Estimates, from a fitted model

For each compound: ML-estimated melting point [K]; ML-estimated formation enthalpy [eV/atom]
MgRb2C4N4 | 491 -0.31
FeBiCl5 | 658 -1.06
Al2LiH7 | 537 -0.13
diphosphorus trisulfide | 576 -0.25
iron monoantimonide | 1295 -0.08